C$_{6}$H$_{5}$Ag$_{2}$ClO$_{5}$S (No. 14) | ML-r²SCAN+rVV10 | effective mass of holes 3.6 m_e
monolayer Bi2Se3 on Mg(0001) | ML-r²SCAN+rVV10 | ideal work of separation (unrelaxed) 2.07 J m⁻²
amorphous Ge0.6Si0.4O2 on monolayer WSe2 | ML-r²SCAN with hybrid band edges (remark: a learned potential made the glass; this method failed a lab check) | conduction-edge offset (barrier for electrons) 0.73 eV
(10$\bar{1}$0)-oriented MgGdZn$_{3}$GaO$_{7}$ surface (No. 186), from the bulk band edges | ML-HSE06 | VBM depth below vacuum 6.85 eV
6H SiC (0001)A/HfO$_{2}$ (001) [P4$_{2}$/nmc] stack, fit 2 | ML-r²SCAN+rVV10 (remark: this method failed a lab check) | separation work 3.08 J m⁻²
CsMg4Sb2As (P4/mmm) | ML-r²SCAN+rVV10 | effective mass of holes 0.73 m_e
bilayer VAgP$_{2}$S$_{6}$ | ML-r²SCAN+rVV10 (remark: this method failed a lab check) | interfacial work of separation 0.249 J m⁻²
Sc$_{3}$CrO$_{6}$ (No. 206) | ML-r2SCAN | estimated band-gap energy 2.66 eV
a-Sb$_{0.5}$As$_{0.27}$Te$_{0.23}$ | ML-r²SCAN+rVV10 (remark: a learned potential made the glass) | ΔE$_{form}$ 0.09 eV per atom
LaCr$_{2}$Si$_{2}$C (No. 123) | ML-r2SCAN | compression modulus 132 GPa
amorphous W90Ba10 oxide | ML-r2SCAN (remark: a learned potential made the glass) | static dielectric constant 11.5
SrScSn$_{2}$ (No. 139) | ML-r2SCAN | bulk resistivity at room temperature 60 μΩ-cm
amorphous silicon yttrium zirconium oxynitride (Si$_{0.42}$Y$_{0.39}$Zr$_{0.19}$O$_{0.739}$N$_{0.71}$) | ML-r²SCAN+rVV10 (remark: a learned potential made the glass) | mass density 4.43 g/cc
amorphous hafnium zirconium silicon aluminum oxynitride (Hf$_{0.44}$Zr$_{0.3}$Si$_{0.17}$Al$_{0.09}$O$_{0.782}$N$_{0.782}$) | ML-r²SCAN+rVV10 (remark: a learned potential made the glass) | mass density 7.09 g/cc
(112)-oriented Sm$_{2}$Co$_{2}$Cu surface (No. 71) | ML-r2SCAN | surface energy 1.19 J m⁻²
RbCoTiS3 (P21/m) | ML-r2SCAN | electronic dielectric constant 9.2
(001)-oriented CsAlSe$_{2}$ surface (No. 15) | ML-r2SCAN | VBM depth below vacuum 4.94 eV
TlCsBaCl$_{6}$ (No. 149) | ML-r²SCAN+rVV10 | effective mass of holes 12.5 m_e
In$_{0.375}$Al$_{0.4375}$Ga$_{0.1875}$As$_{0.3125}$Sb$_{0.6875}$/AlSb heterojunction grown on GaSb(110) | ML-HSE06+SOC (remark: this method failed a lab check) | CBM of AlSb relative to In$_{0.375}$Al$_{0.4375}$Ga$_{0.1875}$As$_{0.3125}$Sb$_{0.6875}$ 0.44 eV
ordered Cs$_{0.5}$Na$_{0.5}$TlTe$_{2}$ (No. 1) | ML-HSE06 | estimated band-gap energy 1.19 eV
bilayer CuSe2Cl | ML-r²SCAN+rVV10 (remark: this method failed a lab check) | interfacial work of separation 0.284 J m⁻²
TiN (001) coating on Ta-terminated TaB$_{2}$ (0001) | ML-r²SCAN+rVV10 (remark: this method failed a lab check) | ideal work of separation (W$_{sep}$) 3.08 J m⁻²
Si0.09375Ge0.90625/Ge0.9375Sn0.0625 on GaAs(110) | ML-HSE06+SOC (remark: this method failed a lab check) | VBM of Si$_{0.09375}$Ge$_{0.90625}$ relative to Ge$_{0.9375}$Sn$_{0.0625}$ -0.21 eV
Sr3MnPuO7 (Cmcm) | ML-r2SCAN | formation energy per atom -2.98 eV per atom